Surrogate-model predictions

YGa2 (0001) deposited on AlF3 (01-12) was studied in ML-r²SCAN+rVV10 (remark: this method failed a lab check: work of separation), where its work of separation equals 1.25 J/m².
Within ML-r²SCAN+rVV10, Cu (110) deposited on GdAlO3 (001) (remark: this method failed a lab check: work of separation) is found to have a work of separation of 1.35 J/m².
Within ML-r²SCAN+rVV10, ZrPtGe (001) deposited on Ni3Sn4 (20-1) is found to have a work of separation of 2.63 J/m².
Within ML-r²SCAN+rVV10, Cr3C2 (001) deposited on GaSb (100) (remark: this method failed a lab check: work of separation) is found to have a work of separation of 2.42 J/m².
P212121 Ag2SiO3(010) on Pnnm RuSb2(110) was studied in ML-r²SCAN+rVV10, where its work of separation equals 1.36 J/m².
NiSi (001) deposited on TaN (11-20) [P-6m2] was studied in ML-r²SCAN+rVV10, where its work of separation equals 3.93 J/m².
Co(0001) on NiSi(111) (MnP structure) was studied in ML-r²SCAN+rVV10 (remark: this method has passed no lab check, and failed one on pairs that react), where its work of separation equals 3.86 J/m².
Within ML-r²SCAN+rVV10, RbGeI3 (110) deposited on LaCuOSe (100) is found to have a work of separation of 0.33 J/m².
MgPd (100) deposited on YPO4 (110) was studied in ML-r²SCAN+rVV10 (remark: this method failed a lab check: work of separation), where its work of separation equals 0.99 J/m².
Ir (111) deposited on TmAu (111) was studied in ML-r²SCAN+rVV10, where its work of separation equals 3.86 J/m².
Fm-3m TiC(100) on F-43m GaN(110) was studied in ML-r²SCAN+rVV10 (remark: this method failed a lab check: work of separation), where its work of separation equals 2.34 J/m².
Within ML-r²SCAN+rVV10, TaB2 (10-12) deposited on CdGeAs2 (101) (remark: this method failed a lab check: work of separation) is found to have a work of separation of 2.02 J/m².
Within ML-r²SCAN+rVV10, CaMg2Bi2 (0001) deposited on InSb (111)A is found to have a work of separation of 0.91 J/m².
Ru (0001) deposited on RuSi (110) was studied in ML-r²SCAN+rVV10 (remark: this method failed a lab check: work of separation), where its work of separation equals 4.47 J/m².
Within ML-r²SCAN+rVV10, Sc2C (01-11) deposited on Rb2S (110) (remark: this method failed a lab check: work of separation) is found to have a work of separation of 0.79 J/m².
Within ML-r²SCAN+rVV10, C2/m Sc2Si2O7(110) on P6322 BaAl2O4(0001) is found to have a work of separation of 1.52 J/m².
Within ML-r²SCAN+rVV10, LaSF (001) deposited on MgAl2O4 (100) is found to have a work of separation of 1.98 J/m².
Ti2C (100) deposited on Ti (0001) was studied in ML-r²SCAN+rVV10, where its work of separation equals 3.76 J/m².
Within ML-r²SCAN+rVV10, LaZn (110) deposited on CsS (010) (remark: this method failed a lab check: work of separation) is found to have a work of separation of 1.14 J/m².
Within ML-r²SCAN+rVV10, Fm-3m Pd(110) on Fddd Ag2SO4(011) (remark: this method failed a lab check: work of separation) is found to have a work of separation of 1.63 J/m².
Within ML-r²SCAN+rVV10, P4/mmm FeNi(100) on I4/mcm KN3(112) (remark: this method failed a lab check: work of separation) is found to have a work of separation of 0.58 J/m².
R-3m KTbS2(0001) on R3m MoS2(0001) was studied in ML-r²SCAN+rVV10, where its work of separation equals 0.25 J/m².
Within ML-r²SCAN+rVV10, Ta2B (101) deposited on SrMg2Bi2 (10-11) (remark: this method failed a lab check: work of separation) is found to have a work of separation of 1.97 J/m².
Within ML-r²SCAN+rVV10, LuS (100) deposited on YNiSb (110) (remark: this method failed a lab check: work of separation) is found to have a work of separation of 1.47 J/m².
Within ML-r²SCAN+rVV10, Pm-3m TbMg(100) on P63/mmc Er(10-10) is found to have a work of separation of 2.26 J/m².
Within ML-r²SCAN+rVV10, ilmenite-type CaSnO3 (01-12) deposited on InAs (110) is found to have a work of separation of 0.66 J/m².
P6/mmm ZrB2(0001) on Fm-3m Mg2Sn(111) was studied in ML-r²SCAN+rVV10 (remark: this method failed a lab check: work of separation), where its work of separation equals 1.94 J/m².
Within ML-r²SCAN+rVV10, LiBr (110) deposited on rhombohedral Ga2O3 (01-12) is found to have a work of separation of 0.58 J/m².
Within ML-r²SCAN+rVV10, SnSb2Te4 (0001) deposited on CdF2 (110) is found to have a work of separation of 0.34 J/m².
Within ML-r²SCAN+rVV10, Ag (100) deposited on AuZn (100) is found to have a work of separation of 2.23 J/m².
tetragonal MoO2 (101) deposited on As (0001) was studied in ML-r²SCAN+rVV10, where its work of separation equals 0.74 J/m².
Mo (110) deposited on Ac (111) was studied in ML-r²SCAN+rVV10, where its work of separation equals 2.85 J/m².